ML-r²SCAN with HSE06 band edges predicts that the interface between ErAu2 and SiGe(110) (remark: this method failed a lab check; 4f levels left out) has an electron barrier of 0.66 eV. ML-r²SCAN with HSE06 band edges predicts that the interface between HfNi2Ga and GaP(001) (remark: this method failed a lab check) has an electron barrier of 1.06 eV. ML-r²SCAN with HSE06 band edges predicts that the interface between ErAu and ZnO(000-1) (remark: this method failed a lab check; 4f levels left out) has an electron barrier of -0.15 eV. ML-r²SCAN with HSE06 band edges gives the interface between ScGe and AlN(0001) (remark: this method failed a lab check) an electron barrier of 2.25 eV. ML-r²SCAN with HSE06 band edges predicts that TaB on β-Ga2O3(001) (remark: this method failed a lab check) has an electron barrier of 0.18 eV. ML-r²SCAN with HSE06 band edges predicts that the interface between MoB and Ge(111) (remark: this method failed a lab check) has an electron barrier of 0.67 eV. ML-r²SCAN with HSE06 band edges predicts that the interface between Hf2Ga3 and GaAs(001) (remark: this method failed a lab check) has an electron barrier of 0.58 eV. ML-r²SCAN with HSE06 band edges gives the interface between ZrAs and SiGe(110) (remark: this method failed a lab check) an electron barrier of 0.57 eV. ML-r²SCAN with HSE06 band edges gives ScRu on ZnO(0001) (remark: this method failed a lab check) an electron barrier of -0.65 eV. ML-r²SCAN with HSE06 band edges gives the interface between MnSb and AlP(001) (remark: this method failed a lab check) an electron barrier of 0.65 eV. ML-r²SCAN with HSE06 band edges gives the interface between Nb2AlC and c-BN(110) (remark: this method failed a lab check) an electron barrier of 3.06 eV. ML-r²SCAN with HSE06 band edges predicts that the interface between VPt3 and GaN(000-1) (remark: this method failed a lab check) has an electron barrier of 1.34 eV. ML-r²SCAN with HSE06 band edges gives ScRh3 on diamond(111) (remark: this method failed a lab check) an electron barrier of 4.14 eV. ML-r²SCAN with HSE06 band edges predicts that LaPb3 on InGaAs2(001) (remark: this method failed a lab check) has an electron barrier of -0.39 eV. ML-r²SCAN with HSE06 band edges gives the interface between LaRu2 and O-terminated diamond(110) (remark: this method failed a lab check) an electron barrier of 3.62 eV. ML-r²SCAN with HSE06 band edges predicts that AuAl2 on Si(001), with segregated Li (remark: this method failed a lab check) has an electron barrier of 0.54 eV. ML-r²SCAN with HSE06 band edges predicts that Mo2B on H-terminated diamond(110) (remark: this method failed a lab check) has an electron barrier of 4.79 eV. ML-r²SCAN with HSE06 band edges gives the interface between Au2Pb and ZnO(000-1) (remark: this method failed a lab check) an electron barrier of 0.71 eV. ML-r²SCAN with HSE06 band edges predicts that CaSi on F-terminated diamond(110) (remark: this method failed a lab check) has an electron barrier of 0.63 eV. ML-r²SCAN with HSE06 band edges gives the interface between ErZn12 and InGaAs2(001) (remark: this method failed a lab check; 4f levels left out) an electron barrier of -0.18 eV. ML-r²SCAN with HSE06 band edges predicts that the interface between NbNi3 and InAs(001) (remark: this method failed a lab check) has an electron barrier of -0.33 eV. ML-r²SCAN with HSE06 band edges gives the interface between RuB2 and AlGaSb2(001) (remark: this method failed a lab check) an electron barrier of 0.42 eV. ML-r²SCAN with HSE06 band edges gives the interface between Ir and AlN(0001) (remark: this method failed a lab check) an electron barrier of 3.54 eV. ML-r²SCAN with HSE06 band edges gives the interface between PdBi2 and O-terminated diamond(001) (remark: this method failed a lab check) an electron barrier of 2.93 eV. ML-r²SCAN with HSE06 band edges predicts that the interface between Hf3Si2 and 4H-SiC(0001) (remark: this method failed a lab check) has an electron barrier of 0.94 eV. ML-r²SCAN with HSE06 band edges predicts that the interface between PtSn4 and AlN(0001) (remark: this method failed a lab check) has an electron barrier of 2.49 eV. ML-r²SCAN with HSE06 band edges gives the interface between PtAl2 and ZnO(10-10) (remark: this method failed a lab check) an electron barrier of -0.25 eV. ML-r²SCAN with HSE06 band edges gives Cr on AlN(10-10) (remark: this method failed a lab check) an electron barrier of 2.66 eV. ML-r²SCAN with HSE06 band edges gives YZn on Si(001), with segregated B (remark: this method failed a lab check) an electron barrier of 0.18 eV. ML-r²SCAN with HSE06 band edges gives Ca2N on 6H-SiC(000-1) (remark: this method failed a lab check) an electron barrier of 2.70 eV. ML-r²SCAN with HSE06 band edges predicts that the interface between HfZn2 and InP(001) (remark: this method failed a lab check) has an electron barrier of 0.29 eV. ML-r²SCAN with HSE06 band edges predicts that Mg2Au on c-BN(110) (remark: this method failed a lab check) has an electron barrier of 2.22 eV.